Output of a DFT surrogate for real and hypothetical materials:

RbAgBiCl$_6$ [P1, no. 1] | ML-HSE06 | predicted band-gap energy 1.5 eV
Zn2InAsN4 [Pmn21] | ML-DD-r²SCANH with spin-orbit coupling | predicted band-gap energy 2.5 eV
NaEuIrH6 [F-43m] | ML-HSE06 | predicted band-gap energy 2.0 eV
C10H16Br4Se [C2/c] | ML-HSE06 | predicted band-gap energy 3.5 eV
LuSe2 [P21/c] | ML-HSE06 | predicted band-gap energy 0.6 eV
HgGa2S2 [P63/mmc] | ML-HSE06 | predicted band-gap energy 1.7 eV
BaSr$_2$Sn$_2$S$_2$O$_5$ [I2$_1$3, no. 199] | ML-HSE06 | predicted band-gap energy 3.0 eV
NiIrCl$_6$ [C2, no. 5] | ML-HSE06 | predicted band-gap energy 0.4 eV
Fe3CdSb8 [P2/m] | ML-HSE06 | predicted band-gap energy 0.0 eV
Tl2UW2O10 [Pnma] | ML-HSE06 | predicted band-gap energy 3.1 eV
RbCeNiH6 [F-43m] | ML-HSE06 | predicted band-gap energy 2.4 eV
TaAl$_2$AsO$_8$ [P2/c, no. 13] | ML-HSE06 | predicted band-gap energy 4.7 eV
ordered Sn$_{0.375}$Ge$_{0.625}$ [R3m, no. 160] | ML-HSE06+D3 | predicted band-gap energy 0.4 eV
BeSiPON$_3$ [P2$_1$, no. 4] | ML-DD-r²SCANH with spin-orbit coupling | predicted band-gap energy 7.9 eV
Rb$_2$Zn$_2$ThSe$_3$S$_2$ [Cmcm, no. 63] | ML-HSE06 | predicted band-gap energy 2.6 eV
Ca$_5$SnTe$_6$ [C2/m, no. 12] | ML-GW (G0W0@r²SCAN) | predicted band-gap energy 2.8 eV
NaCaTa2O6 [R32] | ML-HSE06 | predicted band-gap energy 0.0 eV
Cu$_7$AlSe$_8$ [C2, no. 5] | ML-GW (G0W0@HSE06) | predicted band-gap energy 0.2 eV
TlPbAlF$_6$ [Imma, no. 74] | ML-HSE06 | predicted band-gap energy 5.7 eV
La$_2$CdSe$_4$ [Pnma, no. 62] | ML-HSE06 | predicted band-gap energy 2.8 eV
YSiF$_7$ [P2$_1$, no. 4] | ML-HSE06 | predicted band-gap energy 9.8 eV
Mn2SiIrSe8 [P2/m] | ML-HSE06 | predicted band-gap energy 0.0 eV
Bi$_2$Ge$_2$O$_7$ [C2/m, no. 12] | ML-GW (G0W0@r²SCAN) | predicted band-gap energy 3.6 eV
BaSm2PdO5 [Pnma] | ML-HSE06 (remark: 4f levels left out) | predicted band-gap energy 3.7 eV